Formula & Space group & Case & Method & Result \\
\hline
Y$_2$TaNbGe$_2$ & P$\bar{4}$m2, tetragonal & (112)-oriented surface & ML-RPBE & H adsorption energy (RPBE) -1.13 eV \\
Sr$_2$PtZn$_2$ & C2/m, monoclinic & (021)-oriented surface & an ML model of the study of adsorption in HSE06+D4 (starting from r2SCAN's structures) & adsorption energy ΔE_F calculated with HSE06+D4 -2.71 eV \\